compound  symmetry  case  theory  remark  result
ordered Mg0.5Hg0.5O  Cm  -  ML-r²SCAN shifted to the HSE06 gap  -  optical anisotropy Δn (589 nm) 0.35
Cu2CdGeSeS3  Cm  Al on Ge's site, in the growth that favours it most  ML-r²SCAN with HSE06 band edges  further charges may be stable  formation energy E_f of the defect with charge 0 for a Fermi level at the top of the valence band 1.15 eV
La4V2Ge8Pd3Pt3  P-4m2  -  ML-r2SCAN meta-GGA  -  characteristic Debye temperature Θ 286 K
Sr2Ni16Sn  R3m  -  ML-r2SCAN meta-GGA  -  product of resistivity and mean free path 18.1 ×10⁻¹⁶ Ω m²
Hf2MgIn4Sn3O14  P-1  -  ML-r²SCAN shifted to the HSE06 gap  -  ideal PCE at 0.5 μm absorber thickness (direct transitions only) 6.7 %
Y3Au3Sb4  I-43d  -  ML-r²SCAN+rVV10 and r²SCAN  -  sum of IR intensities 1388 km/mol
a-C73Si27 (mass density 2.632 g cm⁻³)  -  -  ML-r²SCAN+rVV10  a learned potential made the glass; the potential biases the coordination  average coordination number Z 3.5
Ba3In2Si3P7  C2/c  -  ML-r2SCAN meta-GGA  -  transverse contraction ratio 0.253